These calculated values have been blurred a little, so none is exact.

Approximate r²SCAN with HSE06 band edges hole injection barrier for TiIr on AlGaN₂(101̄0) (remark: this method failed its lab check): 3.3 eV.
The approximate r²SCAN+rVV10 with HSE06 band edges value of the hole injection barrier for a Ti₅Si₄(001)/K₂PdCl₄(001) stack (remark: this method failed a lab check: a barrier's change between two metals on one substrate) is about 2.65 eV.
For the hole injection barrier for a MgCu₂(100)/SiO₂(001) [I4̄2d] stack (remark: this method failed a lab check: a barrier's change between two metals on one substrate), the approximate r²SCAN+rVV10 with HSE06 band edges value is 5.60 eV.
In approximate r²SCAN with HSE06 band edges, the hole injection barrier associated with Hf₅Ge₃ on ZnO(0001̄) (remark: this method failed its lab check) is 1.9 eV.
For an AlB₂(101̄1)/ZrOS(110) stack (remark: this method failed a lab check: a barrier's change between two metals on one substrate), the hole injection barrier at the approximate r²SCAN+rVV10 with HSE06 band edges level of theory is about 2.49 eV.
What does approximate r²SCAN+rVV10 with HSE06 band edges give for the hole injection barrier of the Au(111)/1L PbI₂ junction (remark: this method failed a lab check: a barrier's change between two contacts, against spectra)? 2.28 eV.
